Predictions of a model fitted to DFT for known or invented materials

When Zr2Sc3Re5 (P4/mmm) is calculated with ML-DFT-r2SCAN, the bulk elastic modulus is 168 GPa.

We ran ML-DFT-r2SCAN on CaPd2Al10 (Cmcm) and found that its ħω_p is 3.7 eV.